Compound  Symmetry  System  Method  Remark  Result
amorphous In32Ge6Te45Se17  -  -  ML-r²SCAN+rVV10  a learned potential made the glass  formation energy -0.29 eV/atom
PbNi4Nb4Ti7N20  Pmmm, #47  -  ML-r²SCAN  -  shear modulus 129 GPa
Cr4Lu3NaGe2O12  P-1, #2  -  ML-r²SCAN+U  -  shear modulus 48.2 GPa
lithium tetraselenophosphate  P-43m, #215  (311)-oriented surface  ML-r²SCAN+rVV10  -  ionization potential 5.39 eV